Estimated by a model fitted to DFT

[ML-estimated r2SCAN+rVV10] I4/m Nb5Se4(100) on Pna21 MgSiN2(010) (remark: this method failed a lab check: work of separation): interface separation energy = 0.4 J/m2
[ML-estimated r2SCAN+rVV10] LuTaO₄(010) on SmSI(0001): interface separation energy = 0.2 J/m2
[ML-estimated r2SCAN+rVV10] YSF(101̄0) on LaOBr(001): interface separation energy = 0.3 J/m2
[ML-estimated r2SCAN+rVV10] Li(111) on Y₂C(0001): interface separation energy = 1.2 J/m2
[ML-estimated r2SCAN+rVV10] Sb₂Te(0001) on Mo₃B₂(100): interface separation energy = 2.4 J/m2
[ML-estimated r2SCAN+rVV10] LaCuO₃(011̄2) on NaN₃(011̄2) (remark: this method failed a lab check: work of separation): interface separation energy = 0.7 J/m2
[ML-estimated r2SCAN+rVV10] W₅Si₃(100) on Ta₂Se(001): interface separation energy = 1.3 J/m2
[ML-estimated r2SCAN+rVV10] Ni(100) on CaF₂(111) (remark: this method failed a lab check: work of separation): interface separation energy = 0.6 J/m2